## Cu2InSiTe3S (space group Cm), at 300 K
ML-r2SCAN results
percentage contribution of four-phonon processes to the scattering of heat-carrying phonons: 13.3